Machine-learning estimates, not calculations

Q: What does ML-predicted HSE06 give for interstitial Cr next to interstitial N in HfO2 [Pca21] (remark: shallow levels aren't counted)?
A: The ε(+3/+2) − E_V is 2.03 eV.

Task: estimate the surrogate HSE06 result for magnesium in place of one indium atom next to a sodium atom occupying an indium site in bixbyite In2O3 (remark: shallow levels aren't counted).
Answer: transition level above valence band (-1/-2) 1.55 eV

Q: What does surrogate HSE06 give for a pair made of C at the O position and a vanadium interstitial defect in α-quartz SiO2 [P3_221] (remark: shallow levels aren't counted)?
A: The (3+/2+) thermodynamic transition level above the valence band edge is 0.39 eV.